Within ML-DFT-r2SCAN, Y₂Pd₃InAl₄ (space group #115) is found to have a shear modulus G of 27 GPa.

Nb₁₁Tl₃Cu₃O₃₂ (space group #143) was studied in ML-r2SCAN+U+rVV10, where its compression modulus equals 74 GPa.

Within an ML model of a learned potential, a-As₂₉S₄₄Se₂₇ is found to have a density ρ of 3.3 g/cm3.

BiV on amorphous Al2O3 was studied in ML-DFT-r2SCAN (remark: a learned potential made the glass; this method failed a lab check), where its metal gate effective work function equals 4.4 eV.

orthorhombic Fe₃C(010) grown on palmierite-type Sr₃V₂O₈(0001) was studied in ML-r2SCAN+rVV10 (remark: this method failed a lab check), where its ideal work of separation equals 1.2 J m-2.

LaFe₃Si₂ (space group #194) was studied in ML-r2SCAN, quasi-harmonic to first order, where its αV/3 at room temperature (r2SCAN) equals 10 10⁻⁶/K.

Within ML-DFT-r2SCAN, amorphous SiO2/HfO2 with an oxide layer of 75% V and 25% Ag (remark: a learned potential made the glass; this method failed a lab check; the HfO2 is largely crystalline) is found to have a Vth change of -0.43 V.

ordered In₀.₉₃₇₅Al₀.₀₆₂₅N (space group #217) was studied in ML-DFT-HSE06, where its estimated electronic band gap equals 0.8 eV.

Within ML-r2SCAN+rVV10 with HSE06 band edges, Tl(0001) on Zr-ended CaZrO3(010) (orthorhombic perovskite structure) is found to have an electron barrier height of 2.0 eV.

Hᵢ in Be₃WN₄ (space group #62) was studied in ML-r2SCAN with HSE06 band edges (remark: further charges may be stable), where its (+/0) CTL above the VBM equals 3.1 eV.

Within ML-r2SCAN+rVV10, amorphous P68Fe32 oxynitride with 27% N (remark: a learned potential made the glass) is found to have a density ρ of 3.3 g/cm3.

Within ML-r2SCAN+rVV10, SrZnF₄ (space group #15) (remark: without LO-TO splitting) is found to have a top zone-centre optical mode of 481 cm⁻¹.

the SrₓPb₁₋ₓHfO₃ (x = 0.5)/CaHfO₃ heterojunction, strained to PrScO₃ (001) was studied in an ML model of a dielectric-dependent hybrid+SOC (remark: this method failed a lab check), where its barrier height for electrons going from Sr₀.₅Pb₀.₅HfO₃ to CaHfO₃ equals 1.4 eV.

Y₅Sb₄Te (space group #87) was studied in ML-PBEsol+SOC, where its room-temperature resistivity equals 20 micro-ohm cm.

the NiAl(110)/PbF₂(110) interface was studied in ML-r2SCAN+rVV10 (remark: this method failed a lab check), where its ideal work of separation equals 0.7 J m-2.

Within ML-r2SCAN+rVV10, Zn₂CdTeSe₂ (space group #36) (remark: without LO-TO splitting) is found to have a top zone-centre optical mode of 216 cm⁻¹.

Within ML-r2SCAN+rVV10, Y12Si5Te28 (space group P1) is found to have a compression modulus of 36 GPa.

Within ML-r2SCAN+rVV10, amorphous Si67Sr26Al7 oxynitride with 28% N (remark: a learned potential made the glass) is found to have a density ρ of 3.2 g/cm3.

Within ML-r2SCAN with HSE06 band edges, Vac_{Sn} in tin dioxide (space group #61) (remark: further charges may be stable) is found to have a (0/−) CTL above the VBM of 2.1 eV.

Within ML-r2SCAN+rVV10, 2D layered perovskite cesium antimony iodide is found to have an estimated electronic band gap of 1.6 eV.

Within ML-DFT-r2SCAN, a-Si₀.₇₃Y₀.₂₄Ta₀.₀₃O₁.₂₄₁N₀.₄₃₆ (remark: a learned potential made the glass) is found to have a per-atom formation energy of -2.6 eV atom⁻¹.

Within ML-DFT-HSE06, Ba₂BiSnS₅ (space group #36) is found to have an estimated electronic band gap of 0.0 eV.

Within ML-r2SCAN+rVV10 with HSE06 band edges, the cubic SrTl(110)/monoclinic Cu₂SnS₃(010) interface (remark: this method failed a lab check) is found to have an electron barrier height of -0.2 eV.

Within ML-r2SCANh, Na₂InTi₂TaO₃F₁₂ (space group #9) is found to have an estimated electronic band gap of 5.2 eV.